Machine-learning estimates, not calculations

* m-HfO2, Y on the Hf site paired with an extra, interstitial Hf atom: ML-predicted HSE06 (remark: shallow levels aren't counted) 0/-1 thermodynamic level (from VBM) 5.04 eV
* silicon, S_Si substitution paired with an extra, interstitial copper atom: ML-estimated HSE06 (remark: shallow levels aren't counted) +1/0 ionization level above the VBM 0.83 eV